| compound | space group | case | method | VBM depth below vacuum [eV] |
|---|---|---|---|---|
| Cu2Sr2Te3(001) slab | C2/m | from the bulk band edges | ML-hybrid DFT (HSE06) | 4.5 |
| La2WO6 | P42/mnm | (110) surface, from the bulk band edges | ML-DFT (r2SCAN) | 6.4 |
| ScBeKS3(010) slab | Cmcm | from the bulk band edges | ML-r2SCAN+rVV10 | 3.3 |
| Y2ScAlS6 | P21/c | (010) surface, from the bulk band edges | ML-DFT (r2SCAN) | 6.5 |